# Properties predicted by machine learning (not calculations)

Task: estimate the ML-r2SCAN result for a Mg₃Mo₄V(100) slab (I4/mcm).
Answer: electron work function 3.74 eV

Q: What does ML-r2SCAN give for an AlZnNb₆(111) slab (Pm3̄)?
A: The electron work function is 3.80 eV.

Q: What does ML-r2SCAN give for a RuDyGeSi(010) slab (P2₁/m)?
A: The electron work function is 4.10 eV.

Q: What does ML-PBEsol give for an Al₇Au₃Nd(0001) slab (R3̄c)?
A: The electron work function is 3.98 eV.